ML estimates for known or invented materials (not first-principles results).

According to ML-HSE06 with spin–orbit coupling, the Mg0.625Hg0.375Se–In0.6875Al0.3125As0.5Sb0.5 heterointerface on GaSb(001) (remark: this method failed a lab check) has a ΔEv (Hg0.375Mg0.625Se relative to In0.6875Al0.3125As0.5Sb0.5) of -1.21 eV.